Surrogate-model predictions

crystal; theory; work of separation [J/m²]
cubic VIr3(100) on a tetragonal TaMoN(001) substrate; estimated r2SCAN+rVV10; 3.31
cubic TiW(111) [bcc (111)] on a W(110) [Im-3m] substrate; estimated r2SCAN+rVV10; 4.97